| Crystal | Symmetry | Method | Lowest plasma frequency [eV] |
|---|---|---|---|
| Hf2V6Zn7In2W | Pm, #6 | ML-r2SCAN | 1.31 |
| Hf3Pd2Cu | P4/mmm | ML-r2SCAN | 3.76 |
| FeRhGe2 | Pmc21, #26 | ML-r2SCAN | 1.51 |
| Co2Rh2IrPd2 | C2/m, #12 | ML-r2SCAN | 3.53 |
| Np3Fe2Ge7 | Cmmm, #65 | ML-r2SCAN | 1.40 |
| Hf3Zr3Pd10 | I4122, #98 | ML-r2SCAN | 2.67 |
| LaSc2Mn6Ag9Pd6 | I4/m, #87 | ML-r2SCAN | 2.69 |
| Ba5Ag3Sb3Te5 | P63/mmc, #194 | ML-r2SCAN+rVV10 | 0.04 |
| In3Hf13 | Amm2, #38 | ML-r2SCAN | 1.94 |
| Ba2Ti5Zn12Cu2 | C2/m, #12 | ML-r2SCAN | 1.23 |
| Lu2GaSi2 | P4/mbm, #127 | ML-r2SCAN | 3.83 |
| Pt2Sn3 | C2/m, #12 | ML-r2SCAN | 3.72 |
| LiNb2Ir6Rh23 | Amm2, #38 | ML-r2SCAN | 3.57 |
| Ba2Sn2TeSe3F2 | P4/nmm, #129 | ML-r2SCAN+rVV10 | 0.07 |
| TiNbGaC | P63mc, #186 | ML-r2SCAN | 3.07 |
| K2RbEuF4 | I4/mcm | ML-r2SCAN | 0.47 |